Approximate values from a learned model for materials that may not exist.

1. AgScW₂O₈ (Cmmm): ML-r²SCAN shear modulus 54 GPa